Task: estimate the ML-r2SCAN and r2SCAN+rVV10 result for S3 Se21 Ti8 (space group P-1).
Answer: electronic contribution to the dielectric constant 11.9

Q: What does ML-RPBE give for the (001) surface of P2 Pd8 S1 (space group C2/m)?
A: The H adsorption energy (RPBE) is -0.07 eV.

Q: What does ML-r2SCAN meta-GGA give for the (100) surface of MgPd2Au (space group I4/mmm)?
A: The work function φ is 4.53 eV.

Task: estimate the ML-HSE06 hybrid DFT result for S_{Zn} in Cd3ZnS4 (cadmium zinc sulfide) (space group C2/c) (remark: further charges may be stable).
Answer: transition level ε(0/+) measured from the VBM 0.79 eV